Estimates from a network trained on simulations for known or invented materials (not simulated directly)

Formula & Theory & Remark & Electron barrier height [eV] \\
\hline
cubic iridium(111)/cubic potassium chloride (100) interface & ML-r²SCAN+rVV10 with HSE06 band edges & this method failed a lab check & 3.20 \\
cubic ruthenium aluminide (100)/hexagonal zinc oxide (11-20) interface & ML-r²SCAN+rVV10 with HSE06 band edges & this method failed a lab check & 0.20 \\
P21/m ZrTe3(10-1) on I-42m Cu2ZnGeS4(110) & ML-r²SCAN+rVV10 with HSE06 band edges & this method failed a lab check & 0.79 \\
orthorhombic Pd3S(001)/rhombohedral RbSmSe2(0001) interface & ML-r²SCAN+rVV10 with HSE06 band edges & this method failed a lab check; 4f levels left out & 2.37 \\
cubic scandium trialuminide (100)/cubic strontium sulfide (100) interface, coincidence cell 2 & ML-r²SCAN+rVV10 with HSE06 band edges & this method failed a lab check & 0.62 \\
L12 VRh3(100)/cubic VFeSb(110) interface & ML-r²SCAN+rVV10 with HSE06 band edges & this method failed a lab check & 0.69 \\
Fm-3m ErAs(100) on Pnnm In4Se3(010) & ML-r²SCAN+rVV10 with HSE06 band edges & this method failed a lab check; 4f levels left out & 0.23 \\
cubic Nb3Pt(111)/hexagonal molybdenum disulfide (0001) interface & ML-r²SCAN+rVV10 with HSE06 band edges & this method failed a lab check & 0.61 \\
Pm-3m Cu3Au(100) on P21/c Ba2TiO4(001) & ML-r²SCAN+rVV10 with HSE06 band edges & this method failed a lab check & 2.62 \\
P63/mmc Zn(0001) on Pnma SnS(100) & ML-r²SCAN+rVV10 with HSE06 band edges & this method failed a lab check & 0.42 \\
Fm-3m Co2FeGa(110) on Fm-3m Li2O(111) & ML-r²SCAN+rVV10 with HSE06 band edges & this method failed a lab check & 4.96 \\
cubic lanthanum hexaboride (111)/sodalite-type tetracalcium trialuminate (100) interface & ML-r²SCAN+rVV10 with HSE06 band edges & this method failed a lab check & 1.43 \\
Pm-3m BaMoO3(100) on P42/mnm GeO2(100) & ML-r²SCAN+rVV10 with HSE06 band edges & this method failed a lab check & 0.05 \\
cubic SrTl(100)/tetragonal InGaAs2(001) [zincblende (100)] interface & ML-r²SCAN+rVV10 with HSE06 band edges & this method failed a lab check & -0.10 \\
FeSi-type PdGa(111)/indium monoselenide (0001) [P-6m2] interface & ML-r²SCAN+rVV10 with HSE06 band edges & this method failed a lab check & -0.09 \\
P6/mmm YSi2(11-20) on Cmcm DyCl3(010) & ML-r²SCAN+rVV10 with HSE06 band edges & this method failed a lab check; 4f levels left out & 0.16 \\
fcc copper(111)/cubic magnesium aluminate (111) interface & ML-r²SCAN+rVV10 with HSE06 band edges & this method failed a lab check & 3.67 \\
cubic cobalt monosilicide (110)/trigonal hafnium disulfide (0001) interface & ML-r²SCAN+rVV10 with HSE06 band edges & this method failed a lab check & 0.26 \\
α-Al(111)/orthorhombic calcium metaborate (001) interface & ML-r²SCAN+rVV10 with HSE06 band edges & this method failed a lab check & 2.47 \\
Fm-3m Co(100) on F-43m AlSb(111)B, fit 2 & ML-r²SCAN+rVV10 with HSE06 band edges & this method failed a lab check & 1.18 \\
face-centered cubic rhodium(111)/rhombohedral bismuth telluride (0001) interface & ML-r²SCAN+rVV10 with HSE06 band edges & this method failed a lab check & -0.61 \\
face-centered cubic palladium(100)/tetragonal copper gallium sulfide (101) interface & ML-r²SCAN+rVV10 with HSE06 band edges & this method failed a lab check & 1.30 \\
hexagonal titanium(0001)/orthorhombic Sr2PdO3(001) interface, coincidence cell 2 & ML-r²SCAN+rVV10 with HSE06 band edges & this method failed a lab check & 0.52 \\
monoclinic Pt6Si5(001)/tetragonal Sr3Ti2O7(001) interface & ML-r²SCAN+rVV10 with HSE06 band edges & this method failed a lab check & 0.06 \\